Neural-network predictions for materials that may not exist.

tetragonal ScMg2GeN in P4/mmm, no. 123 was studied in ML-DFT (r2SCAN), where its ωp,min equals 1.04 eV.
Within ML-r²SCAN+SOC, monoclinic N12Rb4F6 in C2/c, no. 15 is found to have a valence-band linear Rashba/Dresselhaus spin-splitting coefficient of 0.0000 eV Å.
Within ML-r²SCAN+rVV10, the Ag (001)/Sc2O3 (110) (bixbyite structure) interface (remark: this method failed a lab check) is found to have an effective work of adhesion min(W_sep, 2γ_metal) of 0.85 J/m².
Pr2PC in R3m was studied in ML-DFT (r2SCAN), where its interband imaginary permittivity ε″ at 1.5 eV equals 11.7.